formula, space group, theory, mean linear thermal expansion at 300 K [ppm/K]
AgAlS2, R-3m, ML-r²SCAN, 9.8